## CaGa3Ge [P4/mmm, No. 123]
ML-r²SCAN results
incompressibility: 56 GPa

## Y6RuSe5 [C2/m]
ML-r2SCAN+rVV10 results
incompressibility: 72 GPa

## Pt2TeSe [R3m, No. 160]
ML-r²SCAN results
incompressibility: 53 GPa

## CrCoSi4 [I4/m, No. 87]
ML-r²SCAN results
incompressibility: 172 GPa

## Cu2HfSe3 [Cc, No. 9]
ML-r²SCAN results
incompressibility: 64 GPa

## Ca2Sc2Sb2Pd [I4/mmm, No. 139]
ML-r2SCAN+rVV10 results
incompressibility: 58 GPa

## CoTiO3 [R32]
ML-r2SCAN+D4 results
incompressibility: 206 GPa

## TlHg [R-3m]
ML-r²SCAN results
incompressibility: 24.9 GPa